Values estimated by a neural network for materials that may not exist

ML-r²SCAN predicts that Cd in Ni at 550 K has a grain boundary segregation free energy of -0.73 eV.

ML-r²SCAN gives Ag3RhHfO5 (Cmc21) an effective hole mass of 3.10 m_e.

ML-r²SCAN predicts that Hf5GaPd4 (P4/mmm, No. 123) has a ħω_p of 4.48 eV.

ML-r2SCAN+rVV10 predicts that a film of orthorhombic NiGe(001) on cubic BaO(100) (remark: this method failed a lab check) has a work of separation per unit area of 1.10 J m⁻².

ML-r²SCAN predicts that Mg2FeH6 (Fm-3m, No. 225) has a static ε_r of 17.6.

ML-HSE predicts that substitutional phosphorus on the titanium site in MgTiS2 (P63/mmc, No. 194) (remark: further charges may be stable) has an E(0/-) - E_VBM of 0.79 eV.

ML-r²SCAN gives the ScCrC2(10-11) surface (P63/mmc, No. 194) a surface energy per unit area of 2.14 J m⁻².

ML-r2SCAN with HSE06 band edges gives interstitial hydrogen in TiO2 (C2/m, No. 12) (at the defect's most favorable μ limit) (remark: further charges may be stable) a formation energy for E_F in the middle of the band gap of -0.43 eV.

ML-r²SCAN predicts that SmY6ScS12 (P23, No. 195) has an effective hole mass of 1.86 m_e.

ML-r²SCAN predicts that AuInSb (R-3m, No. 166) has a B_0 of 67 GPa.

ML-r²SCAN predicts that the (10-13) surface of BiAlV2O8 (P-3m1) (from the bulk band edges) has a valence band maximum below the vacuum level of 7.85 eV.

ML-HSE gives NaCe2HSO2 (P-1) an optical permittivity ε_opt of 4.50.

ML-r²SCAN predicts that the Al(O) alloy at 550 K has a grain boundary segregation free energy of -0.33 eV.

an ML model of the study of a defect (r2SCAN, against HSE06's band edges) gives Lu on Na's site in Cs2ZnNa2S5 (Cm) (remark: further charges may be stable) an energy of formation of the defect with the Fermi energy at the gap centre, in the growth limit that favours it of 2.21 eV.

ML-r2SCAN+rVV10, quasi-harmonic to first order predicts that Ca2LaRuO6 (Pc, No. 7) has a r2SCAN-calculated average linear thermal expansivity at T = 300 K of 8.0 ppm/K.

ML-RPBE predicts that the Y3Rh2Cu(100) surface (P4/mmm, No. 123) has a N adsorption energy (RPBE) of -1.39 eV.